ML estimates for materials that may not exist:

## HfCoF₆ (space group #166), at 300 K
ML-r2SCAN+U results
isotopically pure lattice thermal conductivity: 2.81 W m-1 K-1

## SnCa₂Se₃ (space group #71)
ML-DFT-HSE06 results
high-frequency dielectric constant: 8.6

## fluorite-structured BaF₂(110) covered by Ag(111)
ML-r2SCAN+rVV10 with HSE06 band edges results
electron barrier height: 4.21 eV

## In0.25Al0.375Ga0.375As/Al0.625Ga0.375As0.25Sb0.75 on GaAs(001)
ML-HSE06+SOC results
remark: this method failed a lab check
valence-band offset (In₀.₂₅Al₀.₃₇₅Ga₀.₃₇₅As minus Al₀.₆₂₅Ga₀.₃₇₅As₀.₂₅Sb₀.₇₅): -0.79 eV

## RuO₂(110)–single-layer WSi₂N₄ interface
ML-r2SCAN+rVV10 results
W_ad (unrelaxed): 0.41 J/m2

## Au₂Pd₁₄Al₂TiMg₄La₂ (space group #8)
ML-DFT-r2SCAN results
G-modulus: 40.9 GPa

## GeClSe₆ (space group #2)
ML-r2SCAN+rVV10 results
predicted bandgap energy: 1.11 eV

## CdHf(ScO3)2 (space group R-3), neutral O vacancy, O-rich
ML-DFT-r2SCAN results
formation energy E_f: 5.41 eV

## K₀.₅Na₀.₅TaO₃/BaSnO₃ heterojunction, coherently strained to (001)-oriented Ba₀.₅Pb₀.₅HfO₃
an ML model of a dielectric-dependent hybrid+SOC results
remark: this method failed a lab check
valence-band offset (K₀.₅Na₀.₅TaO₃ minus BaSnO₃): 0.50 eV

## non-crystalline Al–Sn–In–O (20.1 at.% Al, 13.4 at.% Sn, 3.7 at.% In and 62.7 at.% O)
ML-r2SCAN with HSE06's shift results
remark: a learned potential made the glass; this method failed a lab check
predicted Tauc optical gap: 3.25 eV

## Cu(001) on MgF2(100) (rutile structure)
ML-r2SCAN+rVV10 with HSE06 band edges results
electron barrier height: 2.56 eV

## TiZr₄Ca₄Ge₇O₂₈ (space group #1)
ML-DFT-r2SCAN results
enthalpy of formation: -2.79 eV/atom

## BeSc₂Te₄ (space group #62), (101) slab
ML-r2SCAN+rVV10 results
specific surface energy: 0.61 J/m2

## orthorhombic LaGaO₃(100) covered by cubic Cs₂PtCl₆(100)
ML-r2SCAN+rVV10 with HSE06 band edges results
valence-band offset (Cs₂PtCl₆ minus LaGaO₃): 0.20 eV

## I₃Br (space group #10)
ML-DFT-r2SCAN results
CBM effective mass: 0.98 m_0

## Rh, dilute O solute
ML-DFT-r2SCAN results
enthalpy of solution from the pure element: 0.89 eV

## NiMo₅Ta₆ (space group #71)
ML-DFT-r2SCAN results
enthalpy of formation: -0.18 eV/atom

## amorphous Sb81Ti10Si9 oxide
ML-r2SCAN+rVV10 results
remark: a learned potential made the glass
elastic modulus: 75 GPa

## Pr₄Si₂O₇Se₃ (space group #141)
ML-r2SCANh results
static k value: 17.4

## Ga₂MgGeN₄ (space group #121), molybdenum substitutional on magnesium
ML-DFT-HSE06 results
remark: further charges may be stable
ε(0/1+) − E_v: 3.14 eV

## MgCsAs₃O₉ (space group #188)
ML-DFT-r2SCAN results
static k value: 6.28

## Al₀.₁₈₇₅Ga₀.₈₁₂₅As₀.₆₈₇₅P₀.₃₁₂₅/In₀.₁₂₅Al₀.₃₇₅Ga₀.₅As₀.₇₅Sb₀.₂₅ heterojunction, coherently strained to (001)-oriented GaAs
ML-HSE06+SOC results
remark: this method failed a lab check
conduction-band offset (In₀.₁₂₅Al₀.₃₇₅Ga₀.₅As₀.₇₅Sb₀.₂₅ minus Al₀.₁₈₇₅Ga₀.₈₁₂₅As₀.₆₈₇₅P₀.₃₁₂₅): -0.02 eV

## Ta₂HfSi₆ (space group #21), neutral vacancy on the hafnium sublattice, Hf-rich
ML-DFT-r2SCAN results
formation energy E_f: 3.88 eV

## Ti₄HgCu₃O₁₂ (space group #204)
ML-r2SCAN and HSE06 results
static k value: 168

## H-terminated diamond(001) contacted by PdH
ML-r2SCAN with HSE06 band edges results
remark: this method failed a lab check
electron barrier height: 4.88 eV

## Sc₃Pr₂ (space group #63)
ML-DFT-r2SCAN results
remark: 4f levels left out
predicted bandgap energy: 0.00 eV

## Ba₃Ca in contact with SiO₂
ML-DFT-r2SCAN results
remark: a learned potential made the glass; this method failed a lab check
effective workfunction Φ_eff: 2.84 eV

## Ir₅Pd₂La₅ (space group #12)
ML-DFT-r2SCAN results
plasma frequency ω_p: 2.45 eV

## CuWO4 (space group P2/c)
ML-r2SCAN+rVV10 results
G-modulus: 61 GPa

## CrMgO₄ (space group #2)
ML-DFT-r2SCAN results
G-modulus: 35.9 GPa

## CdCu₂SiTe₄ (space group #121), tantalum substitutional on copper
ML-DD-RSH-CAM results
remark: further charges may be stable
ε(0/1+) − E_v: 1.05 eV

## Si(111) contacted by TiNi, with Se segregated at the interface
ML-DFT-r2SCAN results
interfacial energy σ: -0.33 J/m2